Learned estimates of DFT results for materials that may not exist (not first-principles results):

At the ML-r2SCAN+rVV10 with HSE06 band edges level, the Sb (011̄2)–ML ZrS₂ interface (remark: this method failed a lab check) shows a Schottky barrier to the conduction band of 0.27 eV.
According to ML-r2SCAN+rVV10 with HSE06 band edges, the Cu (111)–ML BiOCl interface (remark: this method failed a lab check) has a Schottky barrier to the conduction band of -0.25 eV.
At the ML-r2SCAN+rVV10 with HSE06 band edges level, monolayer ZrS2 on ZrSiTe (remark: this method failed a lab check) shows a Schottky barrier to the conduction band of 0.29 eV.
According to ML-r2SCAN+rVV10 with HSE06 band edges, the W (100)–ML TiS₃ interface (remark: this method failed a lab check) has a Schottky barrier to the conduction band of -0.04 eV.
At the ML-r2SCAN+rVV10 with HSE06 band edges level, the Ti₃C₂Cl₂–ML MoSe₂ interface (remark: this method failed a lab check) shows a Schottky barrier to the conduction band of 0.82 eV.
At the ML-r2SCAN+rVV10 with HSE06 band edges level, monolayer InSe on 1T-TaSe2 (remark: this method failed a lab check) shows a Schottky barrier to the conduction band of 0.84 eV.
At the ML-r2SCAN+rVV10 with HSE06 band edges level, the 1T-TaS₂–ML HfSe₂ interface (remark: this method failed a lab check) shows a Schottky barrier to the conduction band of 0.46 eV.
According to ML-r2SCAN+rVV10 with HSE06 band edges, monolayer SnO on Pd(110) (remark: this method failed a lab check) has a Schottky barrier to the conduction band of 2.19 eV.
According to ML-r2SCAN+rVV10 with HSE06 band edges, the Cd (0001)–ML BiOCl interface (remark: this method failed a lab check) has a Schottky barrier to the conduction band of -0.36 eV.
According to ML-r2SCAN+rVV10 with HSE06 band edges, monolayer BiOCl on Ti3C2Cl2 (remark: this method failed a lab check) has a Schottky barrier to the conduction band of -0.02 eV.
At the ML-r2SCAN+rVV10 with HSE06 band edges level, the Ag (111)–ML GaTe interface (remark: this method failed a lab check) shows a Schottky barrier to the conduction band of 0.42 eV.
At the ML-r2SCAN+rVV10 with HSE06 band edges level, the Sn (101)–ML MoSSe (Se side down) interface (remark: this method failed a lab check) shows a Schottky barrier to the conduction band of 0.88 eV.